These calculated values have been blurred a little, so none is exact.

Modelling the complex formed by a Si dopant on a Hf site and a C dopant on an O site in monoclinic HfO2 (remark: C_O–Si_Hf(+6) has rearranged away from the named sites; C_O–Si_Hf(+6) may not be converged; the host may rearrange around C_O(+6); C_O(+6) may not be converged) with approximate DFT-HSE06, one finds that the complex binding energy (energy released on pairing) for Fermi level at the host's own trapped hole's level is 2.10 eV.
At the approximate DFT-HSE06 level, the complex binding energy (energy released on pairing) for Ca_Zr′′ + N_O^•••• → (Ca_Zr-N_O)^•• for the complex formed by a N dopant on an O site and a Ca dopant on a Zr site in baddeleyite (ZrO2) is 2.47 eV.
For the complex formed by a Si vacancy and a S dopant on a C site in 4H-SiC (remark: S_C–v_Si can rearrange into a lower defect; v_Si can rearrange into a lower defect), the complex binding energy (energy released on pairing) for S_C^• + V_Si′′′ → (S_C-V_Si)′′ expected from approximate DFT-r2SCAN is about 5.48 eV.
Question: For the complex formed by an O vacancy and an Ag dopant on a Zn site in wurtzite ZnO (P6_3mc), what is the complex binding energy (energy released on pairing) for Ag_Zn^× + V_O^•• → (Ag_Zn-V_O)^•• in approximate PBE0? Answer: about 1.05 eV.
Next is the complex formed by a W dopant on a Hf site and a Mg dopant on a Hf site in ordered Hf0.5Zr0.5O2 (Pc, ordered alloy structure) (remark: the host may rearrange around Mg_Hf–W_Hf(+3); the host may rearrange around Mg_Hf(+1); a lower state of Mg_Hf(+1) may be missing), where approximate DFT-r2SCAN puts the complex binding energy (energy released on pairing) for Mg_Hf^• + W_Hf^•• → (Mg_Hf-W_Hf)^••• at 0.14 eV.
For the complex formed by a Fe dopant on a Ga site and a Cl dopant on an O site in monoclinic Ga2O3, we find the approximate DFT-HSE06 complex binding energy (energy released on pairing) for Cl_O^• + Fe_Ga′ → (Cl_O-Fe_Ga)^× to be about 0.6 eV.
Within approximate DFT-HSE06, the complex binding energy (energy released on pairing) for EF at midgap for the complex formed by a Sn dopant on a Ge site and a Sn dopant on a Ge site in zinc-blende Si0.5Ge0.5 (F-43m, ordered alloy structure) (remark: Sn_Ge–Sn_Ge(0) can rearrange into a lower defect; Sn_Ge(0) can rearrange into a lower defect) comes to -0.35 eV.
Property: complex binding energy (energy released on pairing) for Mg_Ga′ + P_N^× → (Mg_Ga-P_N)′; system: the complex formed by a P dopant on a N site and a Mg dopant on a Ga site in wurtzite GaN (P6_3mc) (remark: Mg_Ga–P_N can rearrange into a lower defect); approximate DFT-r2SCAN value: about -0.35 eV.
Next is Sn on Hf's site next to W on Hf's site in monoclinic HfO2 (P21/c), where approximate DFT-r2SCAN puts the complex binding energy (energy released on pairing) for Sn_Hf^× + W_Hf^• → (Sn_Hf-W_Hf)^• at about 0.3 eV.
The complex binding energy (energy released on pairing) for Hf_Si^× + O_i^× → (Hf_Si-O_i)^× that approximate PBE0 assigns to the complex formed by interstitial O and a Hf dopant on a Si site in β-Si3N4 is 0.73 eV.
For the complex binding energy (energy released on pairing) for C_O′′ + C_O^× → (C_O-C_O)′′ of the complex formed by a C dopant on an O site and a C dopant on an O site in monoclinic ZrO2 (P2_1/c) (remark: a level of C_O–C_O may be missing), approximate PBE0 yields 2.91 eV.
With approximate DFT-r2SCAN, the complex binding energy (energy released on pairing) for N_P^× + S_P^• → (N_P-S_P)^• for the complex formed by a S dopant on a P site and a N dopant on a P site in zinc-blende GaP is 0.18 eV.
Next is the complex formed by a W dopant on an In site and a F dopant on an O site in ZnGaInO4 (P2/m, ordered alloy structure), where approximate DFT-HSE06 puts the complex binding energy (energy released on pairing) for F_O^• + W_In^•• → (F_O-W_In)^••• at -0.72 eV.
When a silicon–oxygen divacancy in zircon (ZrSiO4) (remark: v_O–v_Si(+2) can rearrange into a lower defect; the host may rearrange around v_O–v_Si(+2); v_O–v_Si can rearrange into a lower defect; v_Si(0) can rearrange into a lower defect; the host may rearrange around v_Si(0); v_Si can rearrange into a lower defect) is treated with approximate DFT-HSE06, the complex binding energy (energy released on pairing) for V_O^•• + V_Si^× → (V_O-V_Si)^•• is about 2.75 eV.
For a system consisting of a silicon–carbon divacancy in 4H-SiC (remark: v_Si can rearrange into a lower defect), the approximate DFT-r2SCAN complex binding energy (energy released on pairing) for V_C^• + V_Si′ → (V_C-V_Si)^× is 3.80 eV.
With the approximate DFT-HSE06 functional, the complex binding energy (energy released on pairing) for EF at the CBM for the complex formed by a substitutional S impurity and a substitutional Al impurity in cubic diamond (C) works out to 0.45 eV.
According to approximate PBE0, the complex binding energy (energy released on pairing) for Ge_Ga^• + Hf_Ga^• → (Ge_Ga-Hf_Ga)^•• for the complex formed by a Hf dopant on a Ga site and a Ge dopant on a Ga site in β-Ga2O3 equals -0.29 eV.
